Estimated by a model fitted to DFT

{"formula": "CuPd (110)/C-terminated Ti3AlC (001) interface", "xc": "ML-estimated r²SCAN+rVV10", "remark": "this method has passed no lab check, and failed one on pairs that react", "work of separation [J/m²]": 3.42}
{"formula": "AgMg (110)/Sn-terminated SrSnO3 (010) interface", "xc": "ML-estimated r²SCAN+rVV10", "remark": "this method failed a lab check: a work of adhesion's change between two substrates", "work of separation [J/m²]": 2.11}
{"formula": "WC (11-20)/Rb2Se (111)", "xc": "ML-estimated r²SCAN+rVV10", "remark": "this method failed a lab check: work of separation", "work of separation [J/m²]": 1.17}
{"formula": "V3S (110)/TeO3 (10-11)", "xc": "ML-estimated r²SCAN+rVV10", "remark": "this method failed a lab check: work of separation", "work of separation [J/m²]": 5.63}